Surrogate-model predictions

crystal; symmetry; system; theory; remark; result
monoclinic ZrO2; P21/c; Al on Zr's site next to Cu on Zr's site; surrogate HSE06 hybrid DFT; shallow levels aren't counted; acceptor ionization energy (-1/0) 1.16 eV
Si; -; Ge substitutional adjacent to a vacancy; estimated HSE06 hybrid DFT; shallow levels aren't counted; double acceptor level (-2/-1) above Ev 1.04 eV
α-Al2O3; -; S atom occupying an O lattice site adjacent to a Sr atom occupying an Al lattice site; ML-HSE06 hybrid DFT; shallow levels aren't counted; donor level (0/+1) above Ev 2.45 eV
CuAu-I ordered InGaAs2; -; Ag atom occupying an In lattice site adjacent to a Ca atom occupying an In lattice site, alloy in an ordered configuration; ML-estimated HSE06 hybrid DFT; shallow levels aren't counted; acceptor ionization energy (-1/0) 0.07 eV
monoclinic HfO2; No. 14; Re atom occupying a Hf lattice site adjacent to an O vacancy; ML-estimated HSE06 hybrid DFT; shallow levels aren't counted; transition level (+3/+4) above Ev 2.1 eV
bixbyite In2O3; Ia-3; Fe on In's site next to Fe on In's site; ML-estimated HSE06 hybrid DFT; shallow levels aren't counted; donor level (0/+1) above Ev 0.59 eV
2H-MoS2; -; Li atom occupying a Mo lattice site adjacent to a S vacancy; ML-HSE06 hybrid DFT; shallow levels aren't counted; acceptor ionization energy (-1/0) 0.3 eV
GaN; -; Hf atom occupying a Ga lattice site adjacent to a Hf atom occupying a Ga lattice site; ML-HSE06 hybrid DFT; shallow levels aren't counted; double donor level (+1/+2) above Ev 2.99 eV